Output of a DFT surrogate for possibly hypothetical materials (not simulated directly)

With ML-r²SCAN+rVV10, we obtain for Pd₇Se₂(001) on top of InBi(001) a shortest distance across the interface of 2.60 Å.
Calculations on Ni₃Sn₄(100) on top of cubic ZnS(110) with ML-r²SCAN+rVV10 yield a shortest distance across the interface of 2.15 Å.
Calculations on BaTe(100) on top of NbB₂(101̄1), coincidence cell 2 with ML-r²SCAN+rVV10 yield a shortest distance across the interface of 2.60 Å.
Calculations on Fd-3m ZrMo2(111) on R-3c CaCO3(21-34) with ML-r²SCAN+rVV10 yield a shortest distance across the interface of 2.16 Å.
With ML-r²SCAN+rVV10, we obtain for BaO(100) on top of YF₃(010) a shortest distance across the interface of 2.72 Å.
Calculations on Ba₃SiO₅(112) on top of CuGaSe₂(110) with ML-r²SCAN+rVV10 yield a shortest distance across the interface of 1.83 Å.
With ML-r²SCAN+rVV10, we obtain for Al(110) on top of InGaN₂(100) [wurtzite (11-20)] a shortest distance across the interface of 1.85 Å.
Calculations on Pnma Sr3SiO(100) on Pnma PdGe(101) with ML-r²SCAN+rVV10 yield a shortest distance across the interface of 2.39 Å.
Calculations on HfB₂(101̄1) on top of TiO₂(112) [I4₁/amd] with ML-r²SCAN+rVV10 yield a shortest distance across the interface of 1.48 Å.
With ML-r²SCAN+rVV10, we obtain for Fe(100) on top of ZrMo₂(110), coincidence cell 3 a shortest distance across the interface of 2.46 Å.
Calculations on TaS₂(0001) on top of CaZnF₄(001) with ML-r²SCAN+rVV10 yield a shortest distance across the interface of 2.95 Å.
Calculations on Ti₃Al(101̄0) on top of Y₂SiO₅(111̄) with ML-r²SCAN+rVV10 yield a shortest distance across the interface of 1.97 Å.